Surrogate-model predictions

crystal & symmetry & case & method & remark & result \\
\hline
cubic Sc2O3 & Ia-3 & nearest-neighbor pair of calcium on the scandium site and a B_Sc substitution & ML-predicted HSE06 & shallow levels aren't counted & ε(+1/0) referenced to the valence band edge 0.85 eV \\
cubic Y2O3 & Ia-3 & substitutional N on the O sublattice paired with N replacing an O atom & ML-HSE06 & shallow levels aren't counted & ε(+1/0) referenced to the valence band edge 3 eV \\
zinc-blende GaP & F-43m & Cd occupying one Ga site as a nearest neighbour of the Cl-on-P substitution & ML-predicted HSE06 & shallow levels aren't counted & +1/0 thermodynamic level (from VBM) 1.77 eV \\
bulk hexagonal BN & - & Al on B's site next to La on B's site & ML-HSE06 & shallow levels aren't counted & energy of the +1/0 transition above the valence band top 1.55 eV \\